Machine-learning estimates, not calculations

1. monoclinic HfO2 in P21/c, Te on O's site next to interstitial Hf: ML-hybrid DFT (HSE06) binding energy of the complex (n-type limit, E_F = E_c, positive means attraction) 0.91 eV